These calculated values have been blurred a little, so none is exact.

If approximate DFT-HSE06 is used for P on C's site next to interstitial O in 4H-SiC (P63mc) (remark: P_C–O_i(+1) is lower with its parts further apart), the resulting ε(+1/-1) − E_v is about 1.8 eV.
The ε(+1/-1) − E_v for the point defect F_O in alpha-quartz germanium dioxide, according to approximate DFT-r2SCAN, is about 3.93 eV.
The approximate PBE0 prediction for the ε(+1/0) − E_v of the point defect La_Zr in monoclinic zirconia (P2_1/c, no. 14) (remark: the host may rearrange around La_Zr(+1)) is about 0.66 eV.
As for the Na_i–Mg_Si complex in quartz (silica) (P3_221, no. 154) (remark: the host may rearrange around Mg_Si–Na_i(+2); the host may rearrange around Mg_Si–Na_i(+1)), the ε(+2/+1) − E_v with approximate DFT-HSE06 comes out at about 0.35 eV.
Based on approximate DFT-HSE06, the ε(-1/-2) − E_v for the V_Ga–In_Ga complex in gallium nitride (remark: In_Ga–v_Ga can rearrange into a lower defect) is estimated at 2.40 eV.
The approximate DFT-r2SCAN result for the ε(+1/0) − E_v of the H_i–As_B complex in cubic boron arsenide (F-43m, no. 216) is about 1.22 eV.
For the ε(+1/-1) − E_v of the point defect F_O in C-type yttrium oxide, approximate PBE0 yields 5.6 eV.
The ε(0/-1) − E_v obtained with approximate DFT-HSE06 for the F_i–V_Ga complex in gallium nitride (remark: v_Ga–F_i(0) can rearrange into a lower defect; v_Ga–F_i can rearrange into a lower defect) is about 1.43 eV.
According to approximate PBE0, the ε(-1/-3) − E_v for the Cu_i–Mg_Hf complex in monoclinic hafnium oxide (P2_1/c, no. 14) equals 5.77 eV.
In this work, the ε(0/-4) − E_v for the O_i–O_i complex in HZO (Pc, no. 7, ordered alloy phase) (remark: O_i–O_i(-4) may not be converged) at the approximate DFT-HSE06 level is 2.2 eV.
